# Machine-learning estimates (not calculations)

LiF(001) (rock salt type) covered by CuZn(110) | ML-r2SCAN+rVV10 (remark: this method failed a lab check) | work of separation: 0.31 J/m²
NbSn₂ on ZnS(110) | ML-r²SCAN | interface energy: 0.86 J/m²